Estimates, from a fitted model

Columns: ML-estimated Debye temperature [K]; ML-estimated enthalpy of formation [eV per atom]; ML-estimated highest phonon frequency [cm-1]
BGaPd2: 316, -0.44, 619
RuSi2: 600, -0.50, 488
K2Tm4PtC4: 271, -0.50, 923
Zr6Rb5AgSe27 (space group P31c, no. 159): 171, -1.1, 292
Ho3Zr: 195, -0.08, 135
Lu0.78Sc0.22MnSi: 360, -0.64, 367
Fe6Cr6C: 525, -0.03, 539
LiSi4Rh: 543, -0.39, 451
Hf2ScTa2Pd3: 238, -0.53, 217
Yb2Ta2Pb3O14: 341, -2.4, 793
KPd2Te2: 159, -0.60, 191
NBr3 (space group R-3, no. 148): 121, 0.20, 795
LuCu2Sn: 278, -0.44, 187
LiTbO2: 426, -3.2, 610
TaSiS2: 335, -0.9, 502
ScTiPt: 268, -0.9, 290
Ba2RhSnO6: 395, -2.2, 699
SrAlCo4: 314, -0.11, 326
Mg4La2SiAu: 270, -0.50, 315
Sr5In4Bi5: 147, -0.67, 154
LaBi0.8B0.2SSeO (space group P4/nmm, no. 129): 218, -1.9, 700
GdSi2: 336, -0.61, 413
La0.95Y0.05Ce3 (space group Pm-3m): 133, -0.07, 168
YbAl4Ga: 349, -0.32, 333